Estimated by a model fitted to DFT

formula & method & ideal work of separation [J m⁻²] \\
\hline
Fe₃O₄(100) grown on Ti₈C₅(011̄2) & surrogate r2SCAN+rVV10 & 3.67 \\
ZnTe(111)B grown on MgTiO₃(0001) & surrogate r2SCAN+rVV10 & 0.85 \\